Predictions of a model fitted to DFT for real and hypothetical materials (not first-principles results):

| Formula | Symmetry | Theory | High-frequency polarizability α∞ [Å³ per formula unit] |
|---|---|---|---|
| LaBi₃O₆ | #148 | ML-HSE | 23.6 |
| SrZn₂O₃ | #36 | ML-r²SCAN | 9.5 |
| Cs2Au3HfS6 | Fmmm | ML-r2SCAN+U and PBEsol+U | 52.6 |
| Mg₂ScNbBi₂O₉ | #14 | ML-HSE | 25.0 |
| Sr₂MnOsO₆ | #14 | ML-r2SCAN+U and HSE06 | 18.2 |
| Na₂Li₂HfTe₂S₂ | #51 | ML-r2SCAN and r2SCAN+rVV10 | 29.9 |
| Cs₂NaAs | #194 | ML-r2SCAN and r2SCAN+rVV10 | 24.0 |
| CdZn2Se3 | Cc | ML-r²SCAN | 22.7 |
| KB₃Se₅ | #18 | ML-HSE | 28.1 |
| Cd₄Al₆WO₁₆ | #217 | ML-HSE | 35.7 |
| olivine-type Mg₂SiSe₄ | - | ML-HSE | 23.4 |
| LaSi₃As₅ | #2 | ML-HSE | 40.6 |
| SrYGaO₄ | #107 | ML-r²SCAN | 10.5 |
| BaSrAsF | #129 | ML-HSE | 15.7 |
| HfGa₂HgAs₄S₁₀ | #2 | ML-r2SCAN and r2SCAN+rVV10 | 66.7 |
| MgRhSF₅ | #2 | ML-r2SCAN+U and HSE06 | 11.1 |
| Sr₃Ti₂VO₉ | #12 | ML-HSE | 24.7 |
| BaGa₂O₄ | #160 | ML-r²SCAN | 11.4 |
| Sc₂Si₂Te₇ | #12 | ML-r²SCAN | 59.6 |
| InCuMoF11 | P-1 | ML-HSE | 14.6 |
| ZnLaAgF₆ | #143 | ML-HSE | 10.1 |
| EuTa₇O₁₉ | #181 | ML-r²SCAN | 46.5 |
| GeMo₃Se₂S₆ | #187 | ML-r2SCAN and r2SCAN+rVV10 | 44.5 |
| SrCaS₂ | #62 | ML-r²SCAN | 13.1 |
| Ba₂CrVO₈ | #22 | ML-HSE | 21.1 |
| Si₇SnSe₂S₁₄ | #164 | ML-r2SCAN and r2SCAN+rVV10 | 67 |
| K3RbTh2Cu4Te8 | Cmmm | ML-HSE | 79 |
| Zn2InGaS4 | I-4 | ML-r²SCAN | 27.7 |
| CrO₃ | #62 | ML-r2SCAN and r2SCAN+rVV10 | 6.67 |
| ZnInHfN₃ | #160 | ML-r2SCAN and HSE06 | 12.2 |
| Cs3Ru2Br9 | P63/mmc | ML-HSE | 54.5 |
| TaTe₂O₈ | #8 | ML-r2SCAN+U and HSE06 | 18.9 |